Machine-learning estimates, not calculations

ML-predicted HSE06 predicts that the Cr-H pair (Cr_i–H_i) in rhombohedral lanthanum aluminate (remark: shallow levels aren't counted) has a (2+/+) level's depth below the conduction band minimum of 1.73 eV.
ML-HSE06 predicts that the Be-Mn pair (Be_i–Mn_i) in rutile titanium dioxide (remark: shallow levels aren't counted) has a (4+/3+) level relative to the valence band maximum of 2.1 eV.